At the ML-DFT-HSE06 level, Sr5Ga6O14 [Cmc2_1] shows a predicted energy gap of 4.67 eV.
According to ML-DFT-HSE06, TlNiPaS3 [Cmcm] has a predicted energy gap of 1.45 eV.
At the ML-DFT-HSE06 level, LiCoSiO4 [Cm] shows a predicted energy gap of 3.75 eV.
At the ML-DFT-HSE06 level, AgGa5Se8 [P-42m] shows a predicted energy gap of 1.42 eV.